These calculated values have been blurred a little, so none is exact.

Method: approximate r²SCAN; property: formation energy of a vacancy; structure: Va_{Mo}-mediated Pd_{Mo} diffusion in molybdenum (Im-3m, bcc); value: 3.6 eV.
Density functional theory with approximate HSE puts the energy difference ΔE for As-site substitution in the first Al0.25Ga0.75As atomic layer, measured from the main interface site for C in place of As at the interface of Al0.25Ga0.75As on GaAs(001) (1.56×10¹⁴ per cm²) at 0.03 eV.
At the approximate HSE level, the complex binding energy for EF at the VBM (energy cost of separating the pair) for Si on C's site next to Si on C's site in C (Fd-3m) is -2.16 eV.
Within the approximate HSE approximation, the E(solute at interface) − E(solute in bulk In0.25Ga0.75N) for the As-on-N substitutional defect at the interface of In0.25Ga0.75N on (0001)-oriented GaN (2.85×10¹⁴ per cm²) takes the value -0.16 eV.
The approximate r²SCAN prediction for the upper limit on E_mig for 3D diffusion of Mn migration by the interstitial mechanism in ZrO2 (P21/c, monoclinic, charge +3, unpaired electrons: 4) is 3.0 eV.
According to approximate r²SCAN, the metastable ε(0/-) − Ev for a Ga–Y defect pair (GaAl–YAl) in α-aluminum oxide (R-3c) equals about 6.71 eV.
The approximate HSE data give the complex binding energy for neutral pair from neutral constituents (energy cost of separating the pair) for a S–Ni defect pair (S_{Si}–Ni_{i}) in diamond cubic silicon as 0.8 eV.
Property: ΔEc (film relative to the substrate); system: P-1 HfZrO4(101) [baddeleyite (-101)] on C2/m MgV2O6(001); approximate r2SCAN+rVV10 with HSE06 band edges value: 1.59 eV.
The approximate r²SCAN E(solute at interface) − E(solute in bulk In0.5Al0.5As) for substitutional N on the As or P site at the In0.5Al0.5As/InP(001) heterointerface (0.72×10¹⁴ per cm²) is about 0.3 eV.
For lead occupying Ge or Si lattice sites at the interface of germanium on (111)-oriented silicon (1.95×10¹⁴ per cm²), we find the approximate r²SCAN transfer energy from bulk Si to bulk Ge to be 0.03 eV.
For Pd alloyed with Sc (T = 900 K), we find the approximate r²SCAN segregation energy at the most favorable site to be about -0.03 eV.
The migration barrier in all three dimensions for Pd migration by the vacancy mechanism in TiN (Fm-3m, rock-salt, on Ti's site, paired with a vacancy of Ti), according to approximate r²SCAN, is about 2.54 eV.
When Ga migration by the vacancy mechanism in Ti (P63/mmc, hcp, on Ti's site, paired with a vacancy of Ti) is treated with approximate r²SCAN, the activation energy of diffusion is about 3.4 eV.
Within approximate r2SCAN+rVV10, the unrelaxed interfacial cleavage energy for monolayer WSSe (Se side down) on TaSe2 comes to 0.1 J/m^2.
The approximate r2SCAN+rVV10 with HSE06 band edges value of the ΔEc (top layer relative to the bottom layer) for MoS2 on In2Se3-tet is 0.0 eV.
The value we adopt for the approximate HSE energy barrier for migration within the (0 0 1) plane of migration of the Sn interstitial in zinc(II) oxide (P63mc, wurtzite, 4+ charge state) (remark: r2SCAN's barrier changed by +0.32 eV from the smaller supercell to the larger, so it may not be converged in the cell's size; In r2SCAN another form that isn't compact lies up to 0.3 eV below the one that the barrier counts from) is 1.54 eV.
